These calculated values have been blurred a little, so none is exact

{"formula": "ordered Hf0.5Zr0.5O2", "sg": "Pc", "case": "Al-vacancy pair (Al_{Zr}–V_{O}), long-range-ordered alloy", "xc": "approximate HSE06", "E_bind (> 0 is attractive) for (Al_{Zr}-V_{O})^{0} formed from Al_{Zr}^{-1} + V_{O}^{+1} [eV]": 1.02}
{"formula": "diamond (carbon)", "case": "O-vacancy pair (O_{C}–V_{C})", "xc": "approximate HSE06", "charge-state transition level (0/-1) referenced to the VBM [eV]": 2.91}